Machine-learning estimates for possibly hypothetical materials (not calculations):

crystal	symmetry	theory	vibrational free energy at 50 K [meV/atom]
NaTlCd2H12Ir2	No. 2	ML-r²SCAN	151.4
CrCoGa intermetallic	No. 189	ML-r²SCAN	35.1
Ti3Dy2Ca2SiO13	No. 12	ML-r²SCAN	70.2
plutonium vanadium oxide (PuVO4)	No. 14	ML-r²SCAN	65.5
magnesium tin selenide (MgSnSe2)	No. 166	ML-r²SCAN	20.4
PtZnLa4Ba2O10	No. 65	ML-r²SCAN	45.8
zirconium aluminum oxide (Zr2AlO5)	No. 15	ML-r²SCAN+U	71.3
Sr7Mg2Al6Zn3Ag14	Amm2	ML-r²SCAN	22.1
cadmium tantalum oxide (Cd3Ta2O8)	No. 15	ML-r²SCAN	59.9
thorium tantalum oxide (ThTa2O7)	No. 12	ML-r²SCAN	66.5
CuGeTeO6	No. 15	ML-r²SCAN	75.2
Mn3AuSe6	R-3m	ML-r²SCAN	24.5
francium aluminum arsenide (Fr6AlAs3)	No. 11	ML-r²SCAN+rVV10	12.9
Sn2Cr7Ga2Zn2Ba2O22	No. 164	ML-r²SCAN+U	69.6
titanium germanide (Ti5Ge2)	No. 72	ML-r²SCAN	37.7
TaOPb2	No. 12	ML-r²SCAN+rVV10	29.4
InCd(CN)2I	P21	ML-r²SCAN+rVV10	73.9
CuTi2P2O8	No. 2	ML-r²SCAN+U	86.5
LaCoIn	P-62m	ML-r²SCAN	18.8
lanthanum gallium oxide (La3GaO6)	No. 36	ML-r²SCAN+U	53.2
CaSnTeO6	P312	ML-r²SCAN+U	71.8
barium indate	No. 11	ML-r²SCAN	46.5
Al2Sc3Sm3La8O24	No. 14	ML-r²SCAN	58.0
mercury iridium fluoride (HgIrF6)	No. 2	ML-r²SCAN	47.7